compound  symmetry  case  functional  remark  E_vac − E_VBM [eV]
Rb2PdC2  P-3m1  (10-13) surface, from the bulk band edges  ML-HSE  -  3.41
(001)-oriented monoclinic MoCa3N4 surface  C2/c  from the bulk band edges  ML-r²SCAN  -  4.18
(101)-oriented triclinic Ta2CuS6 surface  P-1  from the bulk band edges  ML-HSE  -  6.37
(01-1)-oriented triclinic TaFeCaO5 surface  P1  from the bulk band edges  ML-HSE  -  7.59
(010)-oriented monoclinic KSbO2 surface  C2/c  from the bulk band edges  ML-r²SCAN  -  3.91
(210)-oriented cubic PbS surface  Fm-3m  from the bulk band edges  ML-HSE  -  4.45
(100)-oriented monoclinic In2Ba3SiO17 surface  P21  from the bulk band edges  ML-r²SCAN  -  5.27
(01-14)-oriented trigonal Ga2Li3N3 surface  P3m1  from the bulk band edges  ML-r²SCAN  -  3.83
(001)-oriented tetragonal Li2SrCl2F2 surface  P4/mmm  from the bulk band edges  ML-r²SCAN  -  8.02
(101)-oriented tetragonal Ba2SeF2 surface  I4/mmm  from the bulk band edges  ML-r2SCAN+rVV10  -  3.91
(011)-oriented orthorhombic BaYO4B surface  Ama2  from the bulk band edges  ML-HSE  -  5.98
(21-1)-oriented monoclinic ordered AgGaTe0.5Se1.5 surface  C2  from the bulk band edges  ML-r2SCAN+rVV10  -  5.49
RbNpSe2  R-3m  (0001) surface, from the bulk band edges  ML-HSE  -  1.72
BaSr4S5  C2/m  (010) surface, from the bulk band edges  ML-HSE  -  5.06
(111)-oriented monoclinic TaCs2F7 surface  C2/c  from the bulk band edges  ML-r²SCAN  -  8.33
(011)-oriented monoclinic Na2RbFeC6N6 surface  P21/c  from the bulk band edges  ML-r²SCAN  -  6.66
(30-2)-oriented monoclinic InNa3Cs2O4 surface  P21/c  from the bulk band edges  ML-r²SCAN  -  3.17
(131)-oriented orthorhombic MgO surface  Cmcm  from the bulk band edges  ML-HSE  -  5.90
(10-10)-oriented hexagonal Pr3NO4Cl6 surface  P63/m  from the bulk band edges  ML-r²SCAN  4f levels left out  8.33
(11-22)-oriented hexagonal LiN3·H2O surface  P63/mcm  from the bulk band edges  ML-HSE  -  6.86
(0001)-oriented trigonal SnNi3O5 surface  P-31m  from the bulk band edges  ML-HSE  -  5.94
Sr2TaNbNiO8  C2/m  (010) surface, from the bulk band edges  ML-r2SCAN+U  -  6.34
(011)-oriented orthorhombic CuB13C2 surface  Imma  from the bulk band edges  ML-r²SCAN  -  5.28
Sc2Ge2Te5  R-3m  (11-20) surface, from the bulk band edges  ML-HSE  -  4.89
(001)-oriented monoclinic WMgO4 surface  P21/c  from the bulk band edges  ML-r²SCAN  -  7.49
Mg2CdTeS2  Cmc21  (110) surface, from the bulk band edges  ML-r2SCAN+rVV10  -  6.33
(210)-oriented orthorhombic B5As3S3 surface  Pna21  from the bulk band edges  ML-r2SCAN+rVV10  -  5.35
(1-10)-oriented triclinic Sr2CuSe3O9 surface  P-1  from the bulk band edges  ML-r2SCAN+U  -  6.09
Mg2Bi2O5  P21/m  (10-1) surface, from the bulk band edges  ML-HSE  -  5.74
InO(OH)  P21/m  (100) surface, from the bulk band edges  ML-HSE  -  7.28
(01-18)-oriented rhombohedral GaFeMnNi3O8 surface  R3m  from the bulk band edges  ML-HSE  -  6.57
(001)-oriented monoclinic VTiO4 surface  C2/m  from the bulk band edges  ML-HSE  -  7.47